tetragonal intermetallic Hf2WRu3 [P4/mmm] by ML-r²SCAN → ρλ product along the best axis 11.2 ×10⁻¹⁶ Ω m²
Zr2In3Al [P63/mmc] by ML-r²SCAN → ρλ product along the best axis 23.9 ×10⁻¹⁶ Ω m²
trigonal Ta3C2 (tantalum carbide) [P-3m1] by ML-r²SCAN → ρλ product along the best axis 14.6 ×10⁻¹⁶ Ω m²
rhombohedral intermetallic La4YGa2 [R-3m] by ML-r²SCAN → ρλ product along the best axis 18.9 ×10⁻¹⁶ Ω m²
monoclinic intermetallic SrPd3Bi3 [C2/m] by ML-r²SCAN → ρλ product along the best axis 17.1 ×10⁻¹⁶ Ω m²
Sc2NiSn2 [R-3c] by ML-r²SCAN → ρλ product along the best axis 18.7 ×10⁻¹⁶ Ω m²
orthorhombic intermetallic La3Cu4Sn4 [Immm] by ML-r²SCAN → ρλ product along the best axis 25.5 ×10⁻¹⁶ Ω m²
orthorhombic La2SnSb (lanthanum tin antimonide) [Cmcm] by ML-r2SCAN+rVV10 → ρλ product along the best axis 26.1 ×10⁻¹⁶ Ω m²
tetragonal intermetallic Sc3Au2Al [P4/mmm] by ML-r²SCAN → ρλ product along the best axis 13.2 ×10⁻¹⁶ Ω m²
monoclinic intermetallic SrSn4Au [C2/m] by ML-r²SCAN → ρλ product along the best axis 15.5 ×10⁻¹⁶ Ω m²
Ca2Ag3GaGe4 [P-4m2] by ML-r²SCAN → ρλ product along the best axis 15.5 ×10⁻¹⁶ Ω m²
Al2Pt3 [I4/mmm] by ML-r²SCAN → ρλ product along the best axis 9.5 ×10⁻¹⁶ Ω m²
La4As3Se [P2/c] by ML-r2SCAN+rVV10 → ρλ product along the best axis 28.7 ×10⁻¹⁶ Ω m²
tetragonal intermetallic Ti4AlGa7Cu6 [P4mm] by ML-r²SCAN → ρλ product along the best axis 13.3 ×10⁻¹⁶ Ω m²
tetragonal Au3GaGe2 (gold gallium germanide) [I4/mmm] by ML-r²SCAN → ρλ product along the best axis 8.2 ×10⁻¹⁶ Ω m²
tetragonal Cs5Ge9Pt3Ta3 [P4/nmm] by ML-r²SCAN → ρλ product along the best axis 30.4 ×10⁻¹⁶ Ω m²